# Estimates from a network trained on simulations

When AlN/In0.1875Al0.5625Ga0.25N on Al0.75Ga0.25N(0001) is calculated with ML-HSE06+SOC (remark: this method failed a lab check), the electron barrier from the first layer into the second is -1.40 eV. We ran ML-HSE06+SOC on GaSb/GaAs0.0625Sb0.9375 on InP(110) (remark: this method failed a lab check) and found that its electron barrier from the first layer into the second is -0.02 eV. We ran ML-HSE06+SOC on the InAs/In0.375Al0.375Ga0.25P heterojunction, coherently strained to (001)-oriented InP (remark: this method failed a lab check) and found that its electron barrier from the first layer into the second is 0.77 eV. When the InGaAs (In fraction 0.1875)/InAlAs (In fraction 0.75) heterojunction, coherently strained to (001)-oriented GaAs is calculated with ML-HSE06+SOC (remark: this method failed a lab check), the electron barrier from the first layer into the second is -0.04 eV.